| Formula | Functional | Remark | Formation energy [eV/atom] |
|---|---|---|---|
| a-Se0.7S0.23As0.07 | ML-r2SCAN+rVV10 | a learned potential made the glass | 0.1 |
| a-S0.67Ga0.27Ag0.06 | ML-r2SCAN+rVV10 | a learned potential made the glass | -0.4 |
| amorphous La75Si15Ga10 oxide | ML-r2SCAN+rVV10 | a learned potential made the glass | -3.5 |
| amorphous Fe41Hf35Al24 oxide | ML-r2SCAN+rVV10 | a learned potential made the glass | -3.0 |
| a-C0.54Zr0.42H0.04 (2.812 g/cc) | ML-r2SCAN+rVV10 | a learned potential made the glass | -0.2 |
| a-Pb0.43Si0.32B0.19P0.06O1.51 | ML-r2SCAN+rVV10 | a learned potential made the glass | -2.3 |
| amorphous silicon-nitrogen-hydrogen (84 at.% Si, 7 at.% N and 9 at.% H, 2.251 g/cc) | ML-r2SCAN+rVV10 | a learned potential made the glass | 0.1 |
| a-C-Si (11 at.% Si, balance C, 3.203 g/cc) | ML-r2SCAN+rVV10 | a learned potential made the glass | 0.6 |
| amorphous Cr0.68B0.19Si0.07Hf0.06 alloy | ML-r2SCAN | a learned potential made the glass | 0.2 |
| a-Lu0.67Pb0.33O1.34 | ML-r2SCAN+rVV10 | a learned potential made the glass | -3.0 |
| a-Hf0.72W0.19B0.09O2.15 | ML-r2SCAN+rVV10 | a learned potential made the glass | -3.2 |
| a-Se0.38Ge0.31Te0.21I0.1 | ML-r2SCAN+rVV10 | a learned potential made the glass | -0.1 |
| a-Te0.38As0.3Sn0.23Ti0.09 | ML-r2SCAN+rVV10 | a learned potential made the glass | -0.1 |
| amorphous Co72Ta21Hf7 | ML-r2SCAN | a learned potential made the glass | 0.0 |
| amorphous Ti0.55Ca0.38Al0.07 alloy | ML-r2SCAN | a learned potential made the glass | 0.2 |
| amorphous Co-P-Y alloy (30 at.% P and 10 at.% Y, balance Co) | ML-r2SCAN | a learned potential made the glass | -0.4 |
| amorphous Mo68Hf20Nb8Zr4 oxide | ML-r2SCAN+rVV10 | a learned potential made the glass | -2.6 |
| a-Si0.42B0.25O0.18C0.15 (2.773 g/cc) | ML-r2SCAN+rVV10 | a learned potential made the glass | -0.4 |
| amorphous Fe69Ge21Mo10 | ML-r2SCAN | a learned potential made the glass | 0.1 |
| a-C0.58B0.42 (2.334 g/cc) | ML-r2SCAN+rVV10 | a learned potential made the glass | 0.4 |
| a-Al0.74B0.1P0.08Si0.08O1.62 | ML-r2SCAN+rVV10 | a learned potential made the glass | -3.0 |
| amorphous Cu32B40Si28 at 2.098 g/cm³ | ML-r2SCAN+rVV10 | a learned potential made the glass | 0.3 |
| amorphous Sr67Al33 oxide | ML-r2SCAN+rVV10 | a learned potential made the glass | -3.2 |
| a-Sb0.51Ge0.36Te0.13 | ML-r2SCAN+rVV10 | a learned potential made the glass | 0.1 |
| a-Co0.55B0.42Ti0.03 | ML-r2SCAN | a learned potential made the glass | -0.1 |
| a-Se0.46S0.36Ti0.12Ga0.06 | ML-r2SCAN+rVV10 | a learned potential made the glass | -0.4 |
| amorphous La46Hf27Al23Ta4 oxide | ML-r2SCAN+rVV10 | a learned potential made the glass | -3.6 |
| amorphous Fe0.87B0.07W0.06 alloy | ML-r2SCAN | a learned potential made the glass | 0.2 |
| amorphous Ir0.43Au0.4Si0.17 alloy | ML-r2SCAN | a learned potential made the glass | 0.0 |
| amorphous Hf37Pt30Y21Ta12 oxide | ML-r2SCAN+rVV10 | a learned potential made the glass | -3.0 |
| amorphous silicon yttrium boron oxynitride (Y/(Si+Y+B) = 0.24, B/(Si+Y+B) = 0.06, N/(N+O) = 0.43) | ML-r2SCAN+rVV10 | a learned potential made the glass | -2.3 |
| a-Si0.51Zr0.49O2 | ML-r2SCAN+rVV10 | a learned potential made the glass | -3.3 |